InAlP (75% In)/InGaAs (12.5% In) heterojunction, (001) orientation, at the in-plane lattice constant of InP by ML-HSE06 + spin-orbit coupling (remark: this method failed a lab check) -> hole barrier from the first layer into the second -0.62 eV
CaHo2ZrN4 (I4/mmm) by ML-DFT-PBEsol -> shear modulus 136 GPa
a-SiZrYON (23.8 at.% Si, 10.9 at.% Zr, 5.6 at.% Y, 23.3 at.% O and 36.4 at.% N) by ML-DFT-r2SCAN (remark: a learned potential made the glass) -> static dielectric constant 14.6
Na2Nb6AgRh3Se9 (Cm) by ML-r2SCAN+rVV10 -> bulk modulus 68 GPa
Al3Sc(111) on CaMoO4(112) (scheelite structure) by ML-r2SCAN+rVV10 with HSE06 band edges -> electron barrier 0.49 eV
LaGa26As27 (F-43m), gallium interstitial migration, ion charge: 1, path: the easiest by ML-r2SCAN on a learned potential's paths -> migration barrier 0.90 eV
monolayer Sb2Te3 on ZrSiSe by ML-r2SCAN+rVV10 with HSE06 band edges (remark: this method failed a lab check) -> electron barrier 0.33 eV
In0.375Al0.625P0.9375Sb0.0625/GaAsP (6.25% P) heterojunction, (110) orientation, at the in-plane lattice constant of Ge by ML-HSE06 + spin-orbit coupling (remark: this method failed a lab check) -> electron barrier from the first layer into the second -0.04 eV
ordered In0.5Al0.5Sb (R3m), magnesium atom occupying an indium lattice site (Mg_In) by ML-DD-RSH-CAM (remark: further charges may be stable) -> transition level above valence band (0/-1) 0.02 eV
amorphous Si71Y16Ti10B3 oxynitride with 30% N by ML-r2SCAN+rVV10 (remark: a learned potential made the glass) -> Young's modulus 114 GPa
In0.5625Al0.4375As0.5Sb0.5/Zn0.75Mg0.25Se0.1875Te0.8125 on GaAs(001) by ML-HSE06 + spin-orbit coupling (remark: this method failed a lab check) -> hole barrier from the first layer into the second 0.63 eV
MgNiIrGe (F-43m), (1 1 0)-oriented surface by ML-RPBE -> adsorption energy of N by RPBE 0.26 eV
Cd(10-10)/1L PtS2 by ML-r2SCAN+rVV10 -> unrelaxed work of separation 0.51 J/m²
Ba4Al5Lu3O16 (P1) by ML-DFT-HSE06 -> predicted band gap 5.40 eV
LiBC2O6 (P3) by ML-DFT-r2SCAN -> bulk modulus 46.7 GPa
scandium orthovanadate (Cmcm), molybdenum atom occupying a vanadium lattice site (Mo_V) by ML-DD-RSH-CAM (remark: further charges may be stable) -> transition level above valence band (+1/0) 4.83 eV